Compound; Space group; Method; Refractive index along the c axis at 589 nm
Pb2SeI2; #166; ML-r2SCAN+rVV10 shifted to the HSE06 gap; 3.31
VCO3; Pnma; ML-r2SCAN+rVV10 shifted to the HSE06 gap; 1.92